Calculated results with some random noise added

We ran approximate HSE06 on a complex of a N_O substitution and strontium in place of one zirconium atom in monoclinic ZrO2 and found that its binding energy (positive if they attract) (N_O(+1) + Sr_Zr(-2) → N_O–Sr_Zr(-1)) is 0.97 eV. We ran approximate HSE06 on chlorine at an oxygen site paired with interstitial oxygen in α-Al2O3 (R-3c) (remark: Cl_O–O_i(+5) can rearrange into a lower defect; Cl_O–O_i(+5) has rearranged away from the named sites; Cl_O–O_i(+5) may not be converged; the host may rearrange around O_i(+2)) and found that its fixed-charge binding energy (q = +5) is 0.11 eV.